Estimates, from a fitted model

For each compound: ML-estimated band gap [electron-volts]; ML-estimated melting point [K]
BaLiBiSe3, 1.08, 1192
Ba4V2CuS10, 1.47, 1415
CsNbW0.95Mo0.05S6, 1.65, 1147
Y2.25Sc0.75NTe3, 1.01, 1786
Li0.75Na0.25HoO2, 6.01, 1976
Fe3Nb2S11 (P21/c), 0.84, 1249
Ce0.95Cd0.05O2, 3.19, 2683
YFe4Cu3S12, 0.23, 1192